monoclinic PtGe2O6 (P2_1/c, monoclinic) by ML-HSE => predicted Eg 2.94 eV
Os(0001) on AlF3(01−12) (rhombohedral trifluoride structure) by ML-r2SCAN+rVV10 with HSE06 band edges => ΦBn 2.42 eV
amorphous Al49Sn38In13 oxide by ML-r²SCAN (remark: a learned potential made the glass) => dielectric constant κ (static) 12.1
Zr4AsN2S (P-6m2), (20-21) surface by ML-r²SCAN => specific surface energy 1.51 J/m2
a-Hf0.46Si0.3In0.24O1.88 by ML-r2SCAN+rVV10 (remark: a learned potential made the glass) => density 6.65 g/cm³
Co2Ni13 (P-1) by ML-r²SCAN => bare plasma frequency ωpl 5.97 eV
amorphous Sr52Si40Y8 oxynitride with 35% N by ML-r2SCAN with HSE06's shift (remark: a learned potential made the glass; this method failed a lab check) => predicted Tauc optical gap 3.83 eV
Cu2PbO7 (P2) by ML-r2SCAN+rVV10 => predicted Eg 0.03 eV
Os (0001) deposited on AlPO4 (10−12) (berlinite type) by ML-r2SCAN+rVV10 with HSE06 band edges => ΦBn 3.07 eV
triclinic C16H18ClNO2S (P-1, triclinic) by ML-r2SCAN+rVV10 => hole mass 12.2 m_e
In0.125Al0.875As0.25Sb0.75/In0.5625Al0.4375As0.3125Sb0.6875, coherently strained to (001)-oriented InAs by ML-HSE06 + spin-orbit coupling (remark: this method failed a lab check) => conduction band offset ΔEc (positive if lower in In0.125Al0.875As0.25Sb0.75) -0.38 eV
a-Al0.62La0.2Sc0.18O1.5 by ML-r²SCAN (remark: a learned potential made the glass) => formation energy per atom (ΔEf) -3.36 eV per atom
tetragonal CuAl3As2Se2 (P-4m2, tetragonal), C substituting for As (C_As) by ML-HSE (remark: further charges may be stable) => acceptor ionization energy (0/−1) 0.08 eV
Mn3Ru3ZnP4 (P-6m2) by ML-r²SCAN => heat of formation -0.53 eV per atom
monoclinic Cd2SnGeN4 (Pc, monoclinic) by ML-r2SCAN+rVV10 => electron effective mass m* 0.120 m_e
Co with S in solid solution (900 K) by ML-r²SCAN => ΔG_seg at grain boundaries -1.01 eV
Hf3SnO8 (I-42m) by ML-DD-r2SCANH with spin-orbit coupling => predicted Eg 6.59 eV
CsMgBe3F9 (P-6c2) by ML-r²SCAN => electron effective mass m* 0.60 m_e
amorphous La49Hf46Fe5 oxide by ML-r²SCAN (remark: a learned potential made the glass) => dielectric constant κ (static) 22.2
orthorhombic GaSAt (Pbca, orthorhombic) by ML-r²SCAN => heat of formation -0.64 eV per atom
amorphous As28S19Te27Se26 by ML-r2SCAN+rVV10 (remark: a learned potential made the glass) => formation energy per atom (E_form) 0.02 eV per atom
tetragonal EuPtAs (I4_1md, tetragonal), neutral Pt-site vacancy (V_Pt), Pt-rich limit by ML-r²SCAN => formation energy 1.48 eV
a-Sn0.61Te0.39O2 by ML-r2SCAN+rVV10 (remark: a learned potential made the glass) => Young's modulus 82 GPa
TaTiNbTe4 (Immm) by ML-r²SCAN (remark: without LO-TO splitting) => top zone-centre optical mode 251 1/cm
InIr(OH)6 (Cc) by ML-r²SCAN => G-modulus 39.4 GPa
hexagonal Ni2SbTe2 (P6_3/mmc, hexagonal), neutral Te-site vacancy (V_Te), Te-rich limit by ML-r2SCAN+rVV10 => formation energy 1.88 eV
tetragonal Ta3Nb2Mn2 (I4/mmm, tetragonal) by ML-r²SCAN => predicted Eg 0.00 eV
bilayer FeTaTe4 by ML-r2SCAN+rVV10 (remark: this method failed a lab check) => work of adhesion (Wad) 0.360 J/m2
1L-ZrNCl supported on IrTe2 by ML-r2SCAN+rVV10 with HSE06 band edges (remark: this method failed a lab check) => ΦBn 0.45 eV
amorphous Si52Zr29Sr14B5 oxynitride with 41% N by ML-r²SCAN (remark: a learned potential made the glass) => dielectric constant κ (static) 12.2
monoclinic Mg3MnSr4Mo4O16 (P2, monoclinic) by ML-r2SCAN+U => bulk modulus K 160 GPa
Ta3N5 (001) with a TiTe2 (0001) overlayer by ML-r2SCAN+rVV10 (remark: this method failed a lab check) => ideal work of separation (W_sep) 0.55 J/m2